# Properties predicted by machine learning for known or invented materials (not first-principles results)

With ML-r2SCAN+rVV10, we obtain for monolayer α-In2Se3 (tetrahedral In down) on graphite a work of adhesion W_adh for rigid separation of 0.3 J m-2.